amorphous Zr48Bi33Hf12Te7 oxide by ML-DFT-r2SCAN (remark: a learned potential made the glass) => zero-frequency dielectric constant 23.5
amorphous Hf72Sc15Si13 oxide by ML-DFT-r2SCAN (remark: a learned potential made the glass) => zero-frequency dielectric constant 16.8
Se0.47Te0.36Ge0.17 glass by ML-DFT-r2SCAN (remark: a learned potential made the glass) => zero-frequency dielectric constant 14.9
amorphous Ge20P13S38Se29 by ML-DFT-r2SCAN (remark: a learned potential made the glass) => zero-frequency dielectric constant 6.96
amorphous Si67La21Ca12 oxide by ML-DFT-r2SCAN (remark: a learned potential made the glass) => zero-frequency dielectric constant 8.8
Te0.42Se0.33Ge0.25 glass by ML-DFT-r2SCAN (remark: a learned potential made the glass) => zero-frequency dielectric constant 15.5
Al0.64Sc0.36Ox glass by ML-DFT-r2SCAN (remark: a learned potential made the glass) => zero-frequency dielectric constant 12.4
Si0.67W0.33O2.33 glass by ML-DFT-r2SCAN (remark: a learned potential made the glass) => zero-frequency dielectric constant 5.50
amorphous Ge43Sb48Te9 by ML-DFT-r2SCAN (remark: a learned potential made the glass) => zero-frequency dielectric constant 33.7
amorphous B72C21Pd7 at 3.109 g/cm³ by ML-DFT-r2SCAN (remark: a learned potential made the glass) => zero-frequency dielectric constant 17.0
N0.52Al0.41W0.07 glass (2.861 g/cm3) by ML-DFT-r2SCAN (remark: a learned potential made the glass) => zero-frequency dielectric constant 9.5
Te0.4Sn0.36Se0.2As0.04 glass by ML-DFT-r2SCAN (remark: a learned potential made the glass) => zero-frequency dielectric constant 36.7
Ga0.93Sn0.05Zn0.02O1.51 glass by ML-DFT-r2SCAN (remark: a learned potential made the glass) => zero-frequency dielectric constant 11.5
amorphous Si41Co49N10 at 2.211 g/cm³ by ML-DFT-r2SCAN (remark: a learned potential made the glass) => zero-frequency dielectric constant 16.1
ZnInSnOx glass (Zn:In:Sn = 64:32:4) by ML-DFT-r2SCAN (remark: a learned potential made the glass) => zero-frequency dielectric constant 14.1
phosphorus gallium boron oxynitride glass (P0.64Ga0.29B0.07O1.231N0.606) by ML-DFT-r2SCAN (remark: a learned potential made the glass) => zero-frequency dielectric constant 6.71